Machine-learning estimates for materials that may not exist (not simulated directly):

| compound | symmetry | system | theory | isotopically pure lattice thermal conductivity [W/(m K)] |
|---|---|---|---|---|
| ZnP2O6 | C2/c | at 300 K | ML-r²SCAN | 3.9 |
| trigonal Rb2ZnO2 | P-3m1, #164 | temperature: 300 K | ML-r²SCAN | 1.75 |